Within ML-r2SCAN+rVV10, monoclinic Ba2AgAs2 (C2/m) is found to have a density of 5.98 g/cm³.
cubic Na3LuNbAl3O9 (Fd-3m) was studied in ML-r²SCAN, where its elastic constant (C12) equals 100 GPa.
Within ML-r2SCAN with HSE06 band edges, the point defect Vac_{Sb} in cubic ScPtSb (F-43m) (in the growth environment that most promotes this defect) (remark: further charges may be stable) is found to have a formation energy with Fermi level at valence band top (charge 0) of 3.36 eV.
tetragonal Sr2Rh7P6 (P-421m) was studied in ML-r²SCAN, where its sunlight absorbed by an opaque piece equals 48.4 %.